Surrogate-model predictions

According to surrogate r²SCAN+rVV10, an I-43m Li$_3$NbO$_4$(110)/Fm-3m HfO$_2$(110) junction has a work of separation of 1.15 J/m².

At the surrogate r²SCAN+rVV10 level, Pm-3m HoRh(110) on P63/mmc Zr(10-10) shows a work of separation of 3.12 J/m².

According to surrogate r²SCAN+rVV10, a Pna2$_1$ MgSiN$_2$(100)/Cmce KO(010) junction has a work of separation of 0.7 J/m².

At the surrogate r²SCAN+rVV10 level, Pm-3m TaIr3(111) on P6/mmm SrPd5(0001) shows a work of separation of 4.49 J/m².

According to surrogate r²SCAN+rVV10, a Fd-3m YNi$_2$(110)/P-3m1 Ba$_5$Nb$_4$O$_{15}$(0001) junction (remark: this method failed a lab check: work of separation) has a work of separation of 1.46 J/m².

At the surrogate r²SCAN+rVV10 level, P63mc InN(0001)A on P63mc AlN(0001)B shows a work of separation of 3.27 J/m².

According to surrogate r²SCAN+rVV10, Fm-3m PmPo(100) on P213 CoSi(110) has a work of separation of 1.69 J/m².

At the surrogate r²SCAN+rVV10 level, a Cmc2$_1$ MoP$_2$(010)/P6$_3$/mmc Ti(10-10) junction shows a work of separation of 4.18 J/m².

According to surrogate r²SCAN+rVV10, the La2Hf2O7(110) (Fd-3m)/Cu2ZnGeS4(110) (I-42m) interface has a work of separation of 0.55 J/m².

According to surrogate r²SCAN+rVV10, the Pt(001)/ζ-Fe2N-structured Mo$_2$C(111) interface (remark: this method has passed no lab check, and failed one on pairs that react) has a work of separation of 4.51 J/m².

According to surrogate r²SCAN+rVV10, Pnma NaMgF3(101) on Pbcn Rh2O3(100) has a work of separation of 1.68 J/m².

According to surrogate r²SCAN+rVV10, the Tl(0001)/C-terminated tungsten carbide-structured WC(0001) interface (remark: this method has passed no lab check, and failed one on pairs that react) has a work of separation of 2.02 J/m².

According to surrogate r²SCAN+rVV10, a Cmmm Ta$_5$B$_6$(111)/P6$_3$/mmc WS$_2$(0001) junction (remark: this method failed a lab check: work of separation) has a work of separation of 0.73 J/m².

At the surrogate r²SCAN+rVV10 level, a Pm-3m Mg$_3$NF$_3$(100)/P6$_3$mc KSnAs(10-10) junction shows a work of separation of 0.65 J/m².

According to surrogate r²SCAN+rVV10, an Im-3m Ta(100)/P2$_1$2$_1$2$_1$ Ag$_2$SiO$_3$(001) junction (remark: this method failed a lab check: work of separation) has a work of separation of 3.43 J/m².

At the surrogate r²SCAN+rVV10 level, a Pnma PdGe(101)/Cmcm YGe(001) junction shows a work of separation of 1.94 J/m².